crystal; method; remark; estimated Tauc gap [eV]
non-crystalline (Nb2O5)0.63(La2O3)0.21(Al2O3)0.16; ML-r2SCAN with HSE06's shift; "a learned potential made the glass; this method failed a lab check"; 4.4
amorphous Ge9Te76Se15; ML-r2SCAN with HSE06's shift; "a learned potential made the glass; this method failed a lab check"; 0.6
amorphous Ga oxynitride with 40% N; ML-r2SCAN with HSE06's shift; "a learned potential made the glass; this method failed a lab check"; 2.7
non-crystalline (SiO2)0.69(TiO2)0.31; ML-r2SCAN with HSE06's shift; "a learned potential made the glass; this method failed a lab check"; 4.8